Crystal & Space group & Case & Theory & Remark & Result \\
\hline
LaGa$_{0.75}$Sc$_{0.25}$O$_3$–Ba$_{0.5}$Pb$_{0.5}$TiO$_3$ heterointerface on PrScO$_3$(001) & - & - & an ML model of a dielectric-dependent hybrid+SOC & this method failed a lab check & conduction band offset E$_c$(Ba$_{0.5}$Pb$_{0.5}$TiO$_3$) − E$_c$(LaGa$_{0.75}$Sc$_{0.25}$O$_3$) -2.87 eV \\
Mn-Al compound Mn$_5$Al$_3$ & Pbam & - & ML-r²SCAN & - & electron-phonon resistivity at 300 K 67 uOhm cm \\
Zn$_2$ZrO$_4$ (zinc zirconium oxide) & Cmc2$_1$ & Zn–Zr antisite pair, charge: 0 & ML-r²SCAN & - & antisite pair formation energy (nearby sites) 0.92 eV \\
BiCuO$_2$ (bismuth copper oxide) & R$\bar{3}$m & Cu diffusion via vacancies, ion charge: 1, path: the easiest & ML-HSE06 on a learned potential's paths & - & migration energy ΔE$_m$ 1.13 eV \\